Estimated by a model fitted to DFT

[ML-predicted r²SCAN+rVV10] PaAs₂(001) on MgAu(111): separation work = 1.41 J/m^2
[ML-predicted r²SCAN+rVV10] P42/mnm RuO2(110) on Cmce Ba2PdF6(100) (remark: this method failed a lab check: work of separation): separation work = 1.86 J/m^2
[ML-predicted r²SCAN+rVV10] Pd₂Ge(112̄1) on LaGa₂(0001): separation work = 2.75 J/m^2
[ML-predicted r²SCAN+rVV10] Au(110) on NaBr(110) (remark: this method failed a lab check: work of separation): separation work = 0.59 J/m^2
[ML-predicted r²SCAN+rVV10] Ag(111) on YIr₂(110): separation work = 2.61 J/m^2
[ML-predicted r²SCAN+rVV10] LaCuO₃(011̄2) on Mg₃Sb₂(0001) (remark: this method failed a lab check: work of separation): separation work = 3.81 J/m^2
[ML-predicted r²SCAN+rVV10] NbSe₃(101̄) on Ge(111) (remark: this method failed a lab check: work of separation): separation work = 0.58 J/m^2
[ML-predicted r²SCAN+rVV10] AgAlO₂(101̄0) on CsAu(100): separation work = 0.75 J/m^2
[ML-predicted r²SCAN+rVV10] Ba(110) on NbO(110) (niobium monoxide structure) (remark: this method has passed no lab check, and failed one on pairs that react): ideal work of separation (W_sep) = 1.82 J/m^2
[ML-predicted r²SCAN+rVV10] TiSi₂(001) (Fddd) on CrB₄(001): separation work = 3.72 J/m^2
[ML-predicted r²SCAN+rVV10] PtTe₂(0001) on hexagonal NbN(101̄1): separation work = 1.99 J/m^2
[ML-predicted r²SCAN+rVV10] Nb₃S₄(112̄0) on PdHg(101): separation work = 0.8 J/m^2
[ML-predicted r²SCAN+rVV10] HfMo₂(100) on NdSF(001) (remark: this method failed a lab check: work of separation): separation work = 2.38 J/m^2
[ML-predicted r²SCAN+rVV10] Imm2 Cu2SnTe3(101) on P4/mmm CoPt(100): separation work = 2.55 J/m^2
[ML-predicted r²SCAN+rVV10] Zr(101̄1) on Ti₂GaC(101̄0): separation work = 2.93 J/m^2
[ML-predicted r²SCAN+rVV10] P63/mmc Pt2Si3(0001) on Cmmm BiTi8O7(010): separation work = 1.82 J/m^2
[ML-predicted r²SCAN+rVV10] MgAl₂O₄(100) on LiI(100): separation work = 1.16 J/m^2
[ML-predicted r²SCAN+rVV10] Bi₂Te₂S(0001) on LuTaO₄(010): separation work = 0.28 J/m^2
[ML-predicted r²SCAN+rVV10] Zr₅Al₃C(101̄1) on RbLuSe₂(101̄4) (remark: this method failed a lab check: work of separation): separation work = 1.2 J/m^2
[ML-predicted r²SCAN+rVV10] HoS(100) on NbB₂(101̄1): separation work = 1.67 J/m^2
[ML-predicted r²SCAN+rVV10] V₃B₄(001) on WP₂(111): separation work = 4.31 J/m^2
[ML-predicted r²SCAN+rVV10] Pd₃Sn(111) on LaRh₂(111): separation work = 2.75 J/m^2
[ML-predicted r²SCAN+rVV10] HfGe₂(010) on CaS(100) (remark: this method failed a lab check: work of separation): separation work = 0.58 J/m^2
[ML-predicted r²SCAN+rVV10] I-42d CuInS2(110) on Cmc21 ZrGeTe4(010): separation work = 0.35 J/m^2